Neural-network predictions for known or invented materials (not calculations)

With ML-r2SCAN, we obtain for GaAl7Ca16Sb8O48 [Fm-3m, cubic] a hole DOS mass m_dh of 6.5 m_e. Calculations on BAsO4 [P-1] with ML-r2SCAN+rVV10 yield a hole DOS mass m_dh of 9.0 m_e. Calculations on Mn2TeO3F2 [Pnma, orthorhombic] with ML-r2SCAN yield a hole DOS mass m_dh of 12.8 m_e. Calculations on alpha-BaTiP2O8 with ML-r2SCAN+U yield a hole DOS mass m_dh of 5.7 m_e. With ML-r2SCAN+rVV10, we obtain for Ni2In2Se5 [P-3m1] a hole DOS mass m_dh of 3.73 m_e. Calculations on Zn2BaCs2Se4 [C2/m, monoclinic] with ML-r2SCAN+rVV10 yield a hole DOS mass m_dh of 2.51 m_e. Calculations on Na8GeP4 [Fd-3m] with ML-r2SCAN+rVV10 yield a hole DOS mass m_dh of 6.6 m_e. Calculations on Na2(TeH3)3BC3Te3 [Cmc21] with ML-r2SCAN+rVV10 yield a hole DOS mass m_dh of 1.80 m_e.